Surrogate-model predictions

Task: estimate the ML-estimated r2SCAN result for Pd on interstitial sites in charge state +1 in SnO2 (rutile).
Answer: migration enthalpy 0.4 eV

Task: estimate the ML-r2SCAN result for C_Zr–V_Zr pair carrying total charge -4 in monoclinic ZrO2.
Answer: long-range migration barrier 3.67 eV

Q: What does surrogate HSE06 give for the 1NN complex of the As_In substitutional defect with the Fe_In substitutional defect in cubic In2O3?
A: The energy lowering upon pairing, As_In(+1) + Fe_In(0) → As_In–Fe_In(+1) is 0.74 eV.

Task: estimate the surrogate HSE06 result for S on O's site next to interstitial N in low quartz (SiO2).
Answer: binding energy of the pair in charge state +1 1.45 eV

Q: What does ML-predicted HSE06 give for the S_O-Fe_i pair in rutile GeO2 (remark: shallow levels aren't counted)?
A: The location of ε(+2/+1) above the valence band edge is 2.15 eV.

Task: estimate the ML-HSE06 result for a complex of C substituting for O and Nb at a Si site in Si2N2O [Cmc21] (remark: shallow levels aren't counted).
Answer: ε(-2/-3) − E_V 6.05 eV

Q: What does ML-HSE06 give for the O_La-Sn_Al pair in rhombohedral LaAlO3 [R-3c] (remark: shallow levels aren't counted)?
A: The transition level above valence band (-3/-4) is 4.52 eV.

Task: estimate the ML-HSE06 result for Se on C's site next to a vacancy of C in 3C-SiC [F-43m] (remark: shallow levels aren't counted).
Answer: ε(+4/+2) measured down from the conduction band edge 1.58 eV

Q: What does ML-r2SCAN give for tungsten hopping via vacancies in Y2O3 [Ia-3] (bixbyite, on Y's site, paired with a vacancy of Y, charge 0)?
A: The energy barrier for diffusion (excluding formation) is 3.09 eV.

Task: estimate the surrogate HSE06 result for Ge_i^-2 in θ-Al2O3.
Answer: energy barrier for diffusion (excluding formation) 0.63 eV

Q: What does ML-HSE06 give for a vacancy on the B sublattice in the first coordination shell of the La-on-B substitution in hexagonal BN (remark: shallow levels aren't counted)?
A: The transition level for -1/-2 relative to the VBM is 4.03 eV.

Task: estimate the ML-predicted HSE06 result for As on O's site next to interstitial F in litharge-type SnO.
Answer: binding energy of the +1 complex 0.85 eV

Q: What does ML-estimated HSE06 give for interstitial vanadium diffusion in silicon (Si) [Fd-3m] (diamond-cubic, singly positive)?
A: The migration barrier is 1.18 eV.

Q: What does ML-predicted HSE06 give for the 1NN complex of one Al atom in place of a host Ce atom with N occupying one O site in ceria (CeO2) (remark: shallow levels aren't counted)?
A: The transition level above valence band (+2/-2) is 2.11 eV.

Task: estimate the surrogate HSE06 result for the Ga_Mo-Ti_Mo complex in 2H-MoS2 [P63/mmc] (remark: shallow levels aren't counted).
Answer: thermodynamic 0/-1 level above the valence band 0.13 eV

Task: estimate the ML-estimated HSE06 result for the nearest-neighbour pair of the B_Hf substitutional defect and a single Si atom replacing O in polar orthorhombic HfO2.
Answer: charge-neutral pair binding energy 4.68 eV

Q: What does surrogate HSE06 give for one Mg atom in place of a host Zn atom next to one Ni atom in an interstitial position in zincite (ZnO)?
A: The complex binding energy with E_F at the conduction band's bottom is 0.03 eV.

Task: estimate the estimated HSE06 result for the B_Sc-La_Sc complex in bixbyite Sc2O3 (remark: shallow levels aren't counted).
Answer: transition level above valence band (+1/0) 0.91 eV

Task: estimate the ML-predicted HSE06 result for Zn on Ca's site next to interstitial Cl in fluorite CaF2.
Answer: binding energy (positive if they attract) (between neutral defects) 0.68 eV

Q: What does ML-r2SCAN give for the +1 state of Cl on As moving with a neighbouring V_As in GaAs [F-43m] (zinc-blende)?
A: The kinetic barrier to long-range diffusion is 2.6 eV.

Task: estimate the ML-estimated HSE06 result for a complex of Al at a Zr site and a Fe atom occupying a Hf site in HfZrO4 [Pc] (an ordered alloy).
Answer: binding energy (positive if they attract) (Al_Zr(-1) + Fe_Hf(-2) → Al_Zr–Fe_Hf(-3)) -0.08 eV

Q: What does ML-predicted HSE06 give for F on O's site next to interstitial Li in β-Ga2O3?
A: The binding energy in the neutral charge state is -0.39 eV.

Q: What does ML-HSE06 give for the nearest-neighbour configuration of the Li_Si substitutional defect and the Sb-on-Si substitution in β-Si3N4 [P63/m]?
A: The energy gain upon Li_Si(-3) + Sb_Si(+1) → Li_Si–Sb_Si(-2) is 2 eV.

Task: estimate the ML-HSE06 result for Fe in place of one Al atom paired with Ti at an Al site in zinc-blende AlAs.
Answer: binding energy of the neutral pair 0.48 eV

Task: estimate the ML-predicted r2SCAN result for vacancy-mediated Mg_N (V_N partner) in ZrN [Fm-3m] (rock-salt).
Answer: migration enthalpy 3.71 eV

Q: What does ML-predicted HSE06 give for Ge_i, q = +1 in CdTe (zinc-blende)?
A: The diffusion barrier is 0.56 eV.

Q: What does surrogate HSE06 give for the Ge_Cu-Si_O pair in Cu2O [Pn-3m]?
A: The binding energy (positive if they attract) (between neutral defects) is 0.7 eV.

Task: estimate the ML-HSE06 result for Ti_int(+2) in WSe2 [P63/mmc] (bulk 2H).
Answer: energy barrier for diffusion (excluding formation) 1.57 eV

Q: What does surrogate r2SCAN give for Si(As) diffusing via V(As) in charge state 0 in InGaAs2 [P-4m2] (ordered zinc-blende)?
A: The rate-limiting migration barrier is 2.34 eV.

Task: estimate the ML-HSE06 result for an Al atom at an interstitial site beside Nb on the Al site in wurtzite AlN [P63mc].
Answer: stabilization energy of the pair in Nb_Al(+2) + Al_i(+3) → Nb_Al–Al_i(+5) -2.35 eV

Q: What does ML-estimated HSE06 give for Sb on the C sublattice and Ga substituting for C on neighbouring sites in cubic diamond (C)?
A: The binding energy evaluated at the conduction band's bottom is -0.55 eV.

Task: estimate the ML-HSE06 result for the Be_Ti-Mn_i complex in anatase TiO2 (remark: shallow levels aren't counted).
Answer: position of the +3/+2 level above the VBM 1.62 eV